Estimates from a network trained on simulations (not simulated directly)

Within ML-hybrid DFT (HSE06), lithium aluminum molybdate [P$\bar{1}$, #2] is found to have a static dielectric constant of 9.0. Within ML-DFT (r2SCAN), Ba$_{4}$CdO$_{5}$ [P6$_{3}$/m, #176] is found to have a static dielectric constant of 20.7. Within ML-r2SCAN+U and HSE06, AlIn$_{2}$FePRhO$_{10}$ [R3, #146] is found to have a static dielectric constant of 13.6. apatite-type barium arsenate chloride was studied in ML-DFT (r2SCAN), where its static dielectric constant equals 10.4.